# A fitted model's guesses for real and hypothetical materials (not first-principles results)

(110)-oriented YHfTiFe3 surface in #216 by ML-r²SCAN -> work function 3.66 eV
amorphous Hf0.79La0.21O1.18N0.48 by ML-r²SCAN+rVV10 (remark: a learned potential made the glass) -> Young's modulus E 134 GPa